Neural-network predictions for real and hypothetical materials (not first-principles results).

Within ML-r2SCAN+rVV10, Cr(110) on BaWO4(001) (scheelite structure) (remark: this method failed a lab check) is found to have a Young's contact angle of 126 degrees.